Approximate values: calculated results with some random noise added.

Q: What is the approximate r2SCAN meta-GGA work per unit area to separate the interface without relaxation for Fe3Si on amorphous ZrO2 (remark: a learned potential made the glass)? A: about 2.04 J m⁻².
Applied to 1L-PdSe2 contacted by WSi2 (110) (remark: the sheet didn't stay whole), approximate r2SCAN+rVV10 gives the energy per unit area to separate the interface into unrelaxed slabs as about 2.7 J m⁻².
For 1L-MoSSe (Se side down) contacted by Cd (0001), the energy per unit area to separate the interface into unrelaxed slabs at the approximate r2SCAN+rVV10 level of theory is about 0.17 J m⁻².
The table lists the approximate r2SCAN meta-GGA work per unit area to separate the interface without relaxation for HfSiO4 covered by crystalline Ir, with 7 interfacial O atoms per nm² (remark: a learned potential made the glass) as 0.9 J m⁻².
In approximate r2SCAN+rVV10, the energy per unit area to separate the interface into unrelaxed slabs associated with 1L-WSSe (Se side down) contacted by Ni (111) is about 0.9 J m⁻².
Using approximate r2SCAN+rVV10, we find that the energy per unit area to separate the interface into unrelaxed slabs for 1L-GaTe contacted by TiSe2 is 0.03 J m⁻².
The approximate r2SCAN meta-GGA value of the work per unit area to separate the interface without relaxation for Al2O3 covered by Ca3Cd (remark: a learned potential made the glass) is 2.45 J m⁻².
For ZrO2 covered by BiTi (remark: a learned potential made the glass), the work per unit area to separate the interface without relaxation at the approximate r2SCAN meta-GGA level of theory is 1.4 J m⁻².
For Al2O3 covered by Nb3Ti (remark: a learned potential made the glass), the approximate r2SCAN meta-GGA work per unit area to separate the interface without relaxation is about 2.98 J m⁻².
If you need the energy per unit area to separate the interface into unrelaxed slabs for 1L-MoSe2 contacted by WSi2 (110), approximate r2SCAN+rVV10 gives about 0.77 J m⁻².
For the energy per unit area to separate the interface into unrelaxed slabs for monolayer MoSi2N4 on PdBi2, the approximate r2SCAN+rVV10 value is 0.41 J m⁻².
Question: For 1L-MoS2 contacted by TiN (110), what is the energy per unit area to separate the interface into unrelaxed slabs in approximate r2SCAN+rVV10? Answer: about 1.2 J m⁻².
